# Properties predicted by machine learning for possibly hypothetical materials

ML-r2SCAN meta-GGA predicts that B2 Cr1 Ir2 [P4/mbm, #127] has a maximum local spin magnetic moment μ_spin within a sphere of 2.27 μ_B.

ML-r²SCAN+rVV10 predicts that Ba3InSe4Br [I4/mcm] has an effective mass of electrons along the crystallographic c axis of 0.46 m_0.

ML-r²SCAN with HSE06 band edges gives V_Zn in S3 Sr1 Zn2 [Immm, #71] (defect formation energy minimized over growth conditions) (remark: further charges may be stable) a formation energy (charge +2, Fermi level at VBM) of 0.74 eV.

ML-r²SCAN+rVV10 with HSE06 band edges predicts that Fm-3m CaF2(111) on Pnma SrTa2O6(101) has a ΔE_c (CaF2 relative to SrTa2O6) of 2.10 eV.

ML-r2SCAN meta-GGA gives C3 Ta1 Tc2 Ti2 [I4/mmm, #139] an atomic volume of 11.5 Å³/atom.

ML-r²SCAN+rVV10 predicts that S6 Ta1 V2 [P63/mmc, #194] has an energy gain of the FM state over the most stable alternative spin configuration of -1 meV per magnetic atom.

ML-HSE06 hybrid DFT gives Ge1 O6 Pt1 Sr2 Y2 [P-3m1, #164] a refractive index n of 2.22.

ML-r2SCAN meta-GGA predicts that N2 Sc1 Ta1 [R3m, #160] has a maximum plasma frequency of 0.78 eV.

ML-r²SCAN+U predicts that Zr3O4 [I41md] has a magnetic moment per atom of 0.000 Bohr magnetons per atom.

ML-r2SCAN meta-GGA predicts that Cr2B (dichromium boride) [I4/mcm, #140] has a mean imaginary dielectric constant ε₂ due to interband transitions at wavelengths of 800 to 2500 nm of 41.1.

ML-r2SCAN meta-GGA predicts that Ba1 Hg1 S2 [Pna21, #33] has a maximum effective transverse piezoelectric coefficient e_31,f of 0.61 C m⁻².

ML-r2SCAN meta-GGA predicts that Ga2 Hf1 Mn6 N1 [Fm-3m, #225] has a small-sphere absorption in water over the 700–1350 nm range of 5.50 μm²/μm³.

ML-r²SCAN+U shifted to the HSE06 gap predicts that Al3 F26 Mn2 Pb3 [P21/c, #14] has a ν_d of 32.7.

ML-r²SCAN+rVV10 gives a film of hexagonal MgMoN2(0001) on rhombohedral NaYS2(0001) an interfacial dipole of 2.51 eV.

ML-r2SCAN meta-GGA gives Ag1 Cl8 La2 [C2/m, #12] an atomisation energy per atom of 4.01 eV atom⁻¹.

ML-r²SCAN with spin–orbit coupling predicts that Fr2K4Zn2O5 [C2/m] has a coefficient α of the SOC-induced valence-band spin splitting of 0.0000 eV Å.